README: all listed values are machine-learned estimates of what the stated method would give and should not be cited as calculations or measurements. Some random noise has been added.

For the relaxed film-substrate work of separation for the Cr(110)/Ta-ended TaN(0001) (tungsten carbide structure) interface with an amount of B equivalent to 0.83 ML (remark: not checked against measurements), the ML-r2SCAN value is 6.1 J/m².
What does ML-HSE06 give for the interstitial trapping energy (energy before capture minus energy after, neutral charge states throughout) of one Au atom in an interstitial position trapped by a vacant site bordered by two Ga in substitutional positions in Si (Fd-3m)? about 5.3 eV.
ML-r2SCAN relaxed work of adhesion for the TiN(001)/caesium chloride-type RuSi(110) junction incorporating P at 0.46 monolayer coverage (remark: not checked against measurements): 0.9 J/m².
At the ML-HSE06 level, the neutral-state binding energy for the Be-on-Zr substitution with an extra H atom between lattice sites as its nearest neighbour in ZrSiO4 (I41/amd) is 5.78 eV.
The table lists the ML-r2SCAN+rVV10 relaxed separation energy per unit area for the Ag(001)/Ti2N(101) (anti-rutile structure) interface with 6.4 atoms/nm² of C (remark: this method has passed no lab check, and failed one on pairs that react) as 1.8 J/m².
ML-r2SCAN | the Ta2B/Si(001) heterointerface hosting the Nb_i defect (remark: an idealized interface) | minimum segregation energy (interface minus semiconductor interior, at the most favourable site) | -2.16 eV
Here the pair stabilization energy (energy saved by combining two neutral defects into a neutral complex) for an extra Cr atom between lattice sites and an interstitial B atom on neighbouring sites in germanium is given by ML-HSE06 as 1.8 eV.
Entry for the Ag(111)/Nb2O5(111) (B-type pentoxide structure) interface after the addition of 6.9 atoms/nm² of O (remark: not checked against measurements): ML-r2SCAN work of separation (relaxed, with the impurity staying on whichever surface gives the lower energy) = 0.94 J/m².
For the pairing energy (isolated neutral defects minus neutral pair, positive if bound) for an extra F atom between lattice sites and substitutional Fe in adjacent positions in the Si lattice, the ML-HSE06 value is 1.2 eV.
According to ML-HSE06, the pair stabilization energy (energy saved by combining two neutral defects into a neutral complex) for the first-neighbour pair formed by interstitial Pd and F at a site normally held by N in cubic BN equals 4.14 eV.
